Crystal & Symmetry & System & Theory & Remark & Result \\
\hline
SrTiO3 & P-62m & - & ML-r2SCAN & - & electronic dielectric permittivity ε_el (r2SCAN meta-GGA) 5.23 \\
YTi8Mn7Cr8N8 & Pm, No. 6 & - & ML-PBEsol & - & shear modulus μ 123 GPa \\
AlGaAs2(100) [zincblende (110)] on top of Te2O5(001) & - & - & ML-r2SCAN+rVV10 with HSE06 band edges & - & valence band offset of the film with respect to the substrate 2.62 eV \\
FePt on AlGaSb2(001) & - & - & ML-r2SCAN & - & interface energy per unit area 0.40 J/m2 \\
amorphous In44Ni35Al21 oxide & - & - & ML-r2SCAN+rVV10 & a learned potential made the glass & mass per unit volume 5.78 g/cm³ \\
a-(SnO2)0.604(In2O3)0.248(Al2O3)0.094(ZnO)0.054 & - & - & ML-r2SCAN+rVV10 & a learned potential made the glass & mass per unit volume 6.32 g/cm³ \\
Ibam Ba2ZnSb2(110) on Fd-3m Si(110), fit 4 & - & - & ML-r2SCAN+rVV10 with HSE06 band edges & - & valence band offset of the film with respect to the substrate 0.34 eV \\
MnFeRhSb & P-31m, No. 162 & neutral V_Rh defect, Rh-rich limit & ML-r2SCAN & - & formation energy 0.73 eV \\
aluminum phosphide & F-43m, No. 216 & Mg_Al defect & an ML model of the study of a defect (r2SCAN, against HSE06's band edges) & further charges may be stable & formation energy of the defect with the Fermi level at mid-gap, under growth conditions that favour it 0.84 eV \\
Mo2S3 deposited on Si(111) & - & - & ML-r2SCAN & - & interface energy per unit area 0.60 J/m2 \\
ZrFe2SnSbW & P21/c & - & ML-r2SCAN & - & mean linear CTE at room temperature 8.0 ppm/K \\
monolayer SnS2/Sb(01-12) interface & - & - & ML-r2SCAN+rVV10 & - & unrelaxed separation energy per unit area 0.34 J/m2 \\
bismuth ferrite & Pnma, No. 62 & absolute temperature 300 K & ML-r2SCAN+U & - & lattice thermal conductivity without isotope scattering 2.52 W m-1 K-1 \\
Sc3Ni5B2 & P4/mbm & (111) surface & ML-r2SCAN & - & surface energy 1.94 J/m2 \\
Y3Mo/amorphous SiO2 gate stack & - & - & ML-r2SCAN & a learned potential made the glass & unrelaxed interfacial separation energy per unit area 3.14 J/m2 \\
CuZn(110) deposited on NbC(110) & - & - & ML-r2SCAN+rVV10 & this method failed a lab check & ideal work of separation 3.26 J/m2 \\